Machine-learning estimates, not calculations

Vacancy-assisted diffusion of substitutional Bi on C sites in SiC (carborundum) (space group No. 186) (4H, 1+ charge state) was studied in ML-predicted DFT (r2SCAN), where its migration barrier equals 6.04 eV.
Within ML-hybrid DFT (HSE06), Re_Si–Ti_Si in Si₂N₂O (disilicon dinitride oxide) (space group No. 36) is found to have an association energy (n-type limit, E_F = E_c, isolated defects minus complex) of -1.03 eV.
Within surrogate hybrid DFT (HSE06), Si on N's site next to interstitial Na in wurtzite AlN (space group P63mc) is found to have an association energy (Si_N³⁺ + Naᵢ⁺ -> (Si_N-Naᵢ)⁴⁺, isolated defects minus complex) of -0.7 eV.
Within surrogate hybrid DFT (HSE06), P_N–V_Si in β-trisilicon tetranitride (remark: shallow levels aren't counted) is found to have a charge-state transition level (2−/0) referenced to the VBM of 2.59 eV.